Learned estimates of DFT results for known or invented materials (not calculations).

According to ML-r2SCAN meta-GGA, the Er–Y antisite pair in Sm₂ErYSb₄ [P2/m] (charge: 0) has a ΔE for site exchange of a nearby atom pair of 0.01 eV.
According to ML-r2SCAN meta-GGA, F and Ni on each other's sites in NiF2 [P42/mnm] (charge: 0) has a ΔE for site exchange of a nearby atom pair of 6.93 eV.
At the ML-r2SCAN meta-GGA level, the Ca–Si antisite pair in olivine-type calcium thiosilicate (charge: 0) shows a ΔE for site exchange of a nearby atom pair of 3.46 eV.
At the ML-r2SCAN meta-GGA level, the Hg–Pr antisite pair in PrTi₃Ga₃Hg [I4̄m2] (charge: 0) shows a ΔE for site exchange of a nearby atom pair of 2.36 eV.
According to ML-r2SCAN meta-GGA, the K–Pd antisite pair in K₃Pd₈Hg [R3̄m] (charge: 0) has a ΔE for site exchange of a nearby atom pair of 1.88 eV.
At the ML-r2SCAN meta-GGA level, the Sb–Mg antisite pair in Mg₃SbP [P2₁2₁2] (charge: 0) shows a ΔE for site exchange of a nearby atom pair of 3.31 eV.
At the ML-r2SCAN meta-GGA level, the Nb–Cd antisite pair in cadmium metaniobate [R3̄c] (charge: 0) shows a ΔE for site exchange of a nearby atom pair of 1.83 eV.
At the ML-r2SCAN meta-GGA level, the Sn–Cu antisite pair in YCuSn₂ [P4/nmm] (charge: 0) shows a ΔE for site exchange of a nearby atom pair of 1.59 eV.